amorphous SiO2/HfO2 with an oxide layer of 75% Dy and 25% Pr / ML-DFT (r2SCAN) (remark: a learned potential made the glass; this method failed a lab check; the HfO2 is largely crystalline) / ΔV$_T$: -0.449 V
a-SiO$_2$/a-HfO$_2$ heterostructure with a ternary oxide interlayer of 50 cation% Ac and 50 cation% P / ML-DFT (r2SCAN) (remark: a learned potential made the glass; this method failed a lab check; the HfO2 is largely crystalline) / ΔV$_T$: -0.501 V
a-SiO$_2$/a-HfO$_2$ heterostructure with a ternary oxide interlayer of 50 cation% Bi and 50 cation% Ga / ML-DFT (r2SCAN) (remark: a learned potential made the glass; this method failed a lab check; the HfO2 is largely crystalline) / ΔV$_T$: -0.378 V
amorphous SiO2/HfO2 with an oxide layer of 75% Pm and 25% Mg / ML-DFT (r2SCAN) (remark: a learned potential made the glass; this method failed a lab check; the HfO2 is largely crystalline) / ΔV$_T$: -0.521 V